Output of a DFT surrogate for materials that may not exist

junction between NaTaxSb1−xO3 (x = 0.75) and AgNbO3, strained to NaTa0.5Sb0.5O3 (001) by an ML model of a dielectric-dependent hybrid with spin–orbit coupling (remark: this method failed a lab check) → ΔE_v (NaTa0.75Sb0.25O3 relative to AgNbO3) -1.59 eV
β-Al1.25In0.5Ga0.25O3/β-Al0.5Ga1.5O3 on β-Al0.75In0.25GaO3(001) by an ML model of a dielectric-dependent hybrid with spin–orbit coupling (remark: this method failed a lab check) → ΔE_v (β-Al1.25In0.5Ga0.25O3 relative to β-Al0.5Ga1.5O3) -0.12 eV